Estimated by a model fitted to DFT

When Im-3m Fe(110) on Pna21 ZnCl2(100) is calculated with surrogate r²SCAN+rVV10 (remark: this method failed a lab check: work of separation), the work of separation per unit area is 1.07 J m-2.
When I4/mmm Tb2O2Te(101) on I41/amd ScPO4(100) is calculated with surrogate r²SCAN+rVV10, the work of separation per unit area is 0.91 J m-2.